Estimates for ideal, clean interfaces

We ran ML-predicted r2SCAN+rVV10 on ε-Cu15Si4(100) on top of cubic SiC2N4(100) (remark: this method failed a lab check: work of separation) and found that its work of interfacial separation is 0.92 J/m2. We ran ML-predicted r2SCAN+rVV10 on orthorhombic ZrPtGe(101) on top of rhombohedral Al6Ge5(10-11) (remark: this method failed a lab check: work of separation) and found that its work of interfacial separation is 2.52 J/m2. When orthorhombic GeS(001) on top of orthorhombic MgSiN2(010) is calculated with ML-predicted r2SCAN+rVV10, the work of interfacial separation is 0.74 J/m2. When orthorhombic FeP2(101) on top of cubic Si(100) is calculated with ML-predicted r2SCAN+rVV10, the work of interfacial separation is 2.43 J/m2. When Pm-3m ZrRh3(100) on Fm-3m Ir(100) is calculated with ML-predicted r2SCAN+rVV10, the work of interfacial separation is 6.43 J/m2. We ran ML-predicted r2SCAN+rVV10 on F-43m BAs(110) on Pnma CaZrO3(100) and found that its work of interfacial separation is 1.24 J/m2. When the interface between In(101) and Al-ended Nb2AlC(0001) (211 MAX type) is calculated with ML-predicted r2SCAN+rVV10 (remark: this method has passed no lab check, and failed one on pairs that react), the work of separation (WoS) is 1.8 J/m2. When trigonal Pd3P2S8(0001) on top of trigonal MgAl2C2(0001) is calculated with ML-predicted r2SCAN+rVV10, the work of interfacial separation is 0.43 J/m2. We ran ML-predicted r2SCAN+rVV10 on monoclinic NbSb2(20-1) on top of tetragonal TiGa3(101) and found that its work of interfacial separation is 2.13 J/m2. We ran ML-predicted r2SCAN+rVV10 on P63/mmc Be(0001) on Pnma HfSi(001) and found that its work of interfacial separation is 2.8 J/m2. When tetragonal MoO2(001) on top of tetragonal TeO2(100) is calculated with ML-predicted r2SCAN+rVV10 (remark: this method failed a lab check: work of separation), the work of interfacial separation is 1.07 J/m2. We ran ML-predicted r2SCAN+rVV10 on rhombohedral CaUO4(01-12) on top of trigonal Tm2O2S(0001) and found that its work of interfacial separation is 1.67 J/m2.